Learned estimates of DFT results for materials that may not exist (not simulated directly)

At the ML-r²SCAN level, Y2Ge3CuAl4 (P-4m2) shows an interband ε2 (2 eV) of 25.

According to ML-r²SCAN, Ca4Zn7Al6 (Im-3m) has an interband ε2 (2 eV) of 26.

At the ML-r²SCAN level, Hf3Zr3SiSb2 (P-62m) shows an interband ε2 (2 eV) of 27.

At the ML-r²SCAN level, Mg2Mn4Bi3O (I4/mmm) shows an interband ε2 (2 eV) of 19.

According to ML-r²SCAN, Ta2Ir3Si2 (R-3m) has an interband ε2 (2 eV) of 18.

At the ML-r²SCAN level, NaLi7Y16C8 (R-3m) shows an interband ε2 (2 eV) of 9.

At the ML-r²SCAN level, EuTiCo6 (P4/mmm) shows an interband ε2 (2 eV) of 27.

At the ML-r²SCAN level, La5Co2Ga (Immm) shows an interband ε2 (2 eV) of 23.

According to ML-r²SCAN, Sm2Ir4Os3Ru (P-1) has an interband ε2 (2 eV) of 33.

At the ML-r²SCAN level, Sr5Zr2In2Ag5Sb2 (P3) shows an interband ε2 (2 eV) of 14.

At the ML-r²SCAN level, Zr4OC2As (P-6m2) shows an interband ε2 (2 eV) of 14.

According to ML-r²SCAN, LaPt2Al (Pnma) has an interband ε2 (2 eV) of 20.

According to ML-r²SCAN, CuCrAu4 (F-43m) has an interband ε2 (2 eV) of 16.

At the ML-r²SCAN level, La2TiBPd6 (Immm) shows an interband ε2 (2 eV) of 18.

At the ML-r²SCAN level, Ba2Cu6Rh (Fm-3m) shows an interband ε2 (2 eV) of 16.

At the ML-r²SCAN level, La37MnAl22Ir17 (P4mm) shows an interband ε2 (2 eV) of 21.

At the ML-r²SCAN level, CaNi5In7 (Imm2) shows an interband ε2 (2 eV) of 17.

According to ML-r²SCAN, Ca3Fe4Zn2 (P-3) has an interband ε2 (2 eV) of 14.

At the ML-r²SCAN level, CoPd (Cmmm) shows an interband ε2 (2 eV) of 22.

At the ML-r²SCAN level, Al2Ir6B (Fm-3m) shows an interband ε2 (2 eV) of 18.

At the ML-r²SCAN+rVV10 level, Ta2SiSe3S2 (R3m) shows an interband ε2 (2 eV) of 2.5.

According to ML-r²SCAN, Zr2HSn (P63/mmc) has an interband ε2 (2 eV) of 18.

According to ML-r²SCAN, La3Cu3Ga (R3m) has an interband ε2 (2 eV) of 19.

According to ML-r²SCAN, SrGe2Ag4Al (C2/c) has an interband ε2 (2 eV) of 19.